Values estimated by a neural network for real and hypothetical materials (not first-principles results).

When the monoclinic B4F2O6Zn (100) surface (#4) is calculated with ML-r²SCAN+rVV10, the ionization potential (IP) is 8.6 eV.
When amorphous SiO2/HfO2 with an oxide layer of 75% Ta and 25% Tc is calculated with ML-r²SCAN (remark: a learned potential made the glass; this method failed a lab check; the HfO2 is largely crystalline), the ΔV$_{th}$ is -0.32 V.
We ran ML-r²SCAN on Hf6ZrAl (Amm2) and found that its ħω_p is 2.8 eV.
When In0.5625Al0.3125Ga0.125P/GaP0.625Sb0.375 on GaAs(001) is calculated with ML-HSE06 + spin-orbit coupling (remark: this method failed a lab check), the valence band offset (first layer relative to the second layer) is -0.9 eV.